These calculated values have been blurred a little, so none is exact

{"compound": "α-Al2O3", "space_group": "R-3c", "system": "complex of H at an interstitial site and the H interstitial at nearest-neighbour separation", "method": "approximate HSE06", "defect-pair binding energy for H_i(-1) + H_i(-1) → H_i–H_i(-2) [eV]": -0.48}
{"compound": "ZB InP", "system": "first-neighbour pair formed by a single P atom replacing In and Zn occupying one In site", "method": "approximate HSE06", "binding energy of the +1 complex [eV]": 0.94}
{"compound": "HfZrO4", "space_group": "Pc", "system": "La_Zr-Sc_Hf pair, an ordered alloy", "method": "approximate HSE06", "remark": "the host may rearrange around La_Zr–Sc_Hf(+2); the host may rearrange around La_Zr(+1); the host may rearrange around Sc_Hf(+1)", "binding energy (positive if they attract) (La_Zr(+1) + Sc_Hf(+1) → La_Zr–Sc_Hf(+2)) [eV]": 1.37}
{"compound": "4H-SiC", "system": "Mg substituting for Si with one P atom in place of a host C atom as its nearest neighbour", "method": "approximate HSE06", "charge-conserving binding energy for Mg_Si(0) + P_C(+1) → Mg_Si–P_C(+1) [eV]": 0.85}
{"compound": "bulk 2H-MoS2", "system": "nearest-neighbor pair of Ti substituting for Mo and Se in place of one S atom", "method": "approximate HSE06", "complex binding energy, Se_S(0) + Ti_Mo(-2) → Se_S–Ti_Mo(-2) [eV]": 0.41}
{"compound": "tetragonal SrTiO3", "system": "La_Sr-Mg_Ti pair", "method": "approximate HSE06", "remark": "sensitive to the host's soft mode; the perfect host can distort, which the reference lacks; the host may rearrange around Mg_Ti(0)", "neutral complex dissociation energy [eV]": 2.06}
{"compound": "diamond-cubic Ge", "space_group": "Fd-3m", "system": "N on Ge's site next to Sb on Ge's site", "method": "approximate HSE06", "binding energy with the Fermi level at mid-gap [eV]": 1.39}
{"compound": "monoclinic ZrO2", "system": "substitutional Ga on the Zr site as a nearest neighbour of one Ta atom in place of a host Zr atom", "method": "approximate HSE06", "remark": "the host may rearrange around Ga_Zr–Ta_Zr(+2); the host may rearrange around Ga_Zr(+1)", "energy released by the reaction Ga_Zr(+1) + Ta_Zr(+1) → Ga_Zr–Ta_Zr(+2) [eV]": 0.13}
{"compound": "wurtzite ZnO", "system": "Cl_O-In_Zn complex", "method": "approximate HSE06", "charge-neutral pair binding energy [eV]": -0.77}
{"compound": "monoclinic HfO2", "system": "Ti occupying one Hf site and substitutional F on the O site on neighbouring sites", "method": "approximate HSE06", "binding energy for all-neutral constituents [eV]": 2.49}
{"compound": "zinc-blende CdTe", "space_group": "F-43m", "system": "empty Cd lattice site directly beside the As_Te substitutional defect", "method": "approximate HSE06", "remark": "As_Te–v_Cd can rearrange into a lower defect", "binding energy with the Fermi level at the conduction band's bottom [eV]": -1.09}
{"compound": "silicon", "system": "nearest-neighbour pair of the Pt_Si substitutional defect and Ge at a site normally held by Si", "method": "approximate HSE06", "binding energy of the +2 complex [eV]": 0.6}
{"compound": "B3 AlAs", "system": "Te_As-V_Al pair", "method": "approximate HSE06", "remark": "v_Al can rearrange into a lower defect", "binding energy (attraction positive) for Te_As(+1) + v_Al(0) → Te_As–v_Al(+1) [eV]": 0.37}
{"compound": "wurtzite BeO", "system": "single B atom replacing Be with F at a site normally held by O as its nearest neighbour", "method": "approximate HSE06", "remark": "B_Be–F_O(-3) can rearrange into a lower defect; B_Be–F_O can rearrange into a lower defect", "binding energy of the pair in charge state -3 [eV]": 2.43}
{"compound": "wurtzite GaN", "space_group": "P63mc", "system": "Ge-on-Ga substitution adjacent to the Ca-on-Ga substitution", "method": "approximate HSE06", "binding energy (positive if they attract) (Fermi level at the valence band's top) [eV]": 0.23}
{"compound": "rhombohedral LaAlO3", "system": "F on O's site next to F on O's site", "method": "approximate HSE06", "association energy for F_O(+1) + F_O(+1) → F_O–F_O(+2) [eV]": -0.18}
{"compound": "orthorhombic Si2N2O", "system": "nearest-neighbour configuration of the Si vacancy and the N monovacancy", "method": "approximate HSE06", "remark": "v_N–v_Si can rearrange into a lower defect; v_N can rearrange into a lower defect; v_Si can rearrange into a lower defect", "binding energy (positive if they attract) (v_N(+1) + v_Si(-1) → v_N–v_Si(0)) [eV]": 4.34}
{"compound": "α-quartz SiO2", "system": "S on the O site paired with an O atom at an interstitial site", "method": "approximate HSE06", "binding energy (positive if they attract) (S_O(+1) + O_i(0) → S_O–O_i(+1)) [eV]": 3.61}
{"compound": "SiGe, ordered as zinc blende (the real alloy is random)", "system": "C-on-Si substitution adjacent to a vacant Si site", "method": "approximate HSE06", "remark": "C_Si–v_Si(-2) can rearrange into a lower defect; C_Si–v_Si can rearrange into a lower defect; C_Si(0) can rearrange into a lower defect", "binding energy of the pair in charge state -2 [eV]": 0.3}
{"compound": "A-type La2O3", "system": "O monovacancy adjacent to a single N atom replacing O", "method": "approximate HSE06", "remark": "a level of N_O–v_O may be missing", "binding energy (positive if they attract) (N_O(-1) + v_O(+1) → N_O–v_O(0)) [eV]": -0.01}
{"compound": "β-Ga2O3", "system": "Li_Ga-Sn_Ga pair", "method": "approximate HSE06", "binding energy for Li_Ga(-1) + Sn_Ga(+1) → Li_Ga–Sn_Ga(0) [eV]": 0.24}
{"compound": "h-BN", "space_group": "P63/mmc", "system": "B at a site normally held by N and Mg on the B sublattice side by side", "method": "approximate HSE06", "remark": "B_N–Mg_B(+3) may not be converged; B_N(+1) may not be converged", "Fermi-level-dependent binding energy at the valence band's top [eV]": 8.08}
{"compound": "β-Si3N4", "space_group": "P63/m", "system": "1NN complex of the Si vacancy with Hf on the Si sublattice", "method": "approximate HSE06", "remark": "the host may rearrange around Hf_Si–v_Si(-2); Hf_Si–v_Si can rearrange into a lower defect; v_Si can rearrange into a lower defect", "binding energy associated with Hf_Si(0) + v_Si(-2) → Hf_Si–v_Si(-2) [eV]": 1.36}
{"compound": "InGaZnO4", "space_group": "P2/m", "system": "Al substituting for Zn paired with a Sn atom occupying an In site, an ordered alloy", "method": "approximate HSE06", "neutral binding energy [eV]": -0.27}